Estimates, from a fitted model

ML-estimated dielectric constant
Tb$_2$S$_3$O$_{12}$ = 7.2
Sr3Nb2CoO9 [P-3m1] = 32.5
Co$_{2.41}$Al$_{0.59}$O$_4$ = 10.6
B$_{0.85}$Al$_{0.15}$P = 9.7
NaYMg2P2O9 = 9.0
In$_2$Cd$_2$Ho$_2$Br$_{11}$ = 14.8
Gd$_3$Al$_5$Eu$_2$SrO$_{16}$ = 19.0
CuTi$_2$SrO$_6$ = 82